Estimates, from a fitted model

# ML-estimated Poisson's ratio; ML-estimated highest zone-center phonon frequency [cm⁻¹]; ML-estimated room-temperature thermal conductivity [W/m·K]; ML-estimated melting point [kelvin]; ML-estimated volume per atom [Å³]
Ti$_3$Zr$_2$C$_3$Ga$_2$ is 0.20, 640, 24.6, 2200, 14.10
BaFe$_2$As$_{1.82}$P$_{0.18}$ is 0.25, 300, 2.41, 1600, 20.2
SrLa$_2$MgO$_5$ (strontium lanthanum magnesium oxide) is 0.26, 650, 2.16, 2100, 14.44
Ta$_3$Mg$_4$AgO$_{12}$ (tantalum magnesium silver oxide) is 0.30, 850, 2.37, 1800, 11.24
Mn$_{1.071}$Ag$_{0.02}$Zn$_{0.0018}$Ni$_{0.0072}$Te is 0.31, 200, 2.01, 1300, 26.2
TmBr$_3$ (thulium bromide) is 0.28, 210, 1.31, 1200, 33.7
Ag$_2$Se$_{0.72}$Te$_{0.28}$ is 0.39, 190, 0.267, 1100, 21.2
Al$_{0.776}$As$_{0.024}$Co$_{6.32}$W$_{0.88}$ (Pm-3m, No. 221) is 0.29, 310, 21.1, 1600, 11.57
ZrBr2.9I0.2 (P63/mcm) is 0.28, 270, 1.19, 830, 31.9
AgSb$_5$H$_2$Br is 0.31, 1000, 0.84, 580, 24.6
DyY is 0.26, 130, 10.8, 1600, 32.1
S$_4$N is 0.28, 1100, 2.87, 360, 22.6
Ba6Ge16Y3 is 0.27, 240, 6.6, 1400, 26.0
DyCo4B8 is 0.24, 890, 21.4, 2000, 8.81
KCdAlSe$_3$ (potassium cadmium aluminum selenide) is 0.28, 380, 0.89, 1100, 28.2
Hf$_3$N$_2$Nb$_2$Si$_3$ (Fm-3m, No. 225) is 0.24, 550, 16.5, 2400, 14.35
LaIn$_4$ intermetallic is 0.32, 150, 27.3, 1100, 26.7
MnFe$_2$ intermetallic is 0.26, 310, 18.4, 1600, 12.10
AgB6H4N5 is 0.30, 3100, 4.20, 740, 10.49
Ta$_2$Sc intermetallic is 0.34, 240, 15.1, 2200, 20.1
GeW is 0.26, 290, 13.3, 2000, 15.15
Nd2SrIn2O7 is 0.30, 650, 2.17, 2100, 14.24
Be$_2$Co$_3$S$_5$ (beryllium cobalt sulfide) is 0.28, 570, 6.9, 1400, 14.96
AsIO (Cc, No. 9) is 0.24, 660, 1.87, 580, 25.7